Compound; Space group; Functional; CBM effective mass [m_0]
orthorhombic Cu₆O₁₆PPt₄Ti₂; Pnma, #62; ML-r²SCAN+U; 5
triclinic Cs₂FeO₈Se₂; P1, #1; ML-r2SCAN; 1.6
orthorhombic AuO₄Sb; Cmmm, #65; ML-r²SCAN+rVV10; 0.7
monoclinic C₁₀H₁₄N₄O₂; Cc, #9; ML-r²SCAN+rVV10; 5
Mg3GaAs3; Pnma; ML-r²SCAN+rVV10; 0.3
monoclinic As₂BaGa₂; P2₁/c, #14; ML-HSE06 + spin-orbit coupling; 0.5
monoclinic BiHoK₂O₄; P2/m, #10; ML-r²SCAN+rVV10; 0.6
Rb4TlGaAsCl15; C2/c; ML-r²SCAN+rVV10; 1.6
triclinic H₂₇N₃O₃Pb₂₃Se; P1, #1; ML-r²SCAN+rVV10; 0.5
monoclinic AlAs₇S₄₈Sb₂₄; Cm, #8; ML-r2SCAN; 0.8
triclinic C₁₁H₁₁NO₄W; P-1, #2; ML-r²SCAN+rVV10; 7
orthorhombic LaN₄Sr₂Ta; Pmn2₁, #31; ML-r2SCAN; 0.8